Estimates, from a fitted model

# ML-estimated room-temperature thermal conductivity [W/(m K)]; ML-estimated Debye temperature [kelvin]
In6CoS2 (P-62m) | 6.5 207
LaOSbTe$_2$ | 1.19 183
TbMnH3SO7 | 1.58 392
SeF6 | 1.47 152
Rh$_{0.95}$Ir$_{0.05}$I$_3$ | 1.22 136
Nb$_3$S$_4$ | 3.27 349
Cs$_2$F$_8$GdRh | 1.01 225
Mn$_{0.97}$Fe$_{0.02}$Mg$_{0.0013}$Ni$_{0.0037}$CO$_3$ | 4.58 521
AsCoLa | 2.62 274
AgCs$_3$Te$_2$ | 0.60 100
Bi$_2$Cl$_3$I$_6$Rb$_3$ | 0.236 122
Eu$_7$O$_{13}$Ta | 2.84 380
Hf1.008Yb0.112Cu0.98Sb0.9 | 12.0 268
Bi$_6$Ge$_{0.2}$Sn$_{0.8}$Se$_{10}$ | 0.66 172
BiRhZr | 9.2 276
Ca$_6$Mn$_3$O$_{10}$Si$_2$V$_2$ | 2.41 477